Surrogate-model predictions

| Compound | Space group | Functional | Predicted energy band gap [eV] |
|---|---|---|---|
| Co₅Ni₂B₅Se₂₄ | P2/c | ML-HSE06 hybrid DFT | 0.00 |
| YAl₃Te₆ | P3̄1c | ML-G0W0 with spin-orbit coupling | 2.70 |
| SrSn₃Se₁₂ | C2 | ML-HSE06 hybrid DFT | 1.58 |
| LiZn₃PaO₆ | P4/mbm | ML-HSE06 hybrid DFT | 3.89 |